# ML estimates (not first-principles results)

We ran an ML model of the study of a defect (r2SCAN, against HSE06's band edges, with one trapped carrier's self-interaction removed) on As replacing Ge (AsGe) in alpha-Ge3N4 (remark: further charges may be stable) and found that its defect formation energy at mid-gap under the most favorable growth conditions is 1.76 eV. We ran an ML model of the study of a defect (r2SCAN, against HSE06's band edges) on Pr replacing Sn (PrSn) in Zn2SnSiN4 (space group Pmn21) (remark: further charges may be stable) and found that its defect formation energy at mid-gap under the most favorable growth conditions is 2.29 eV.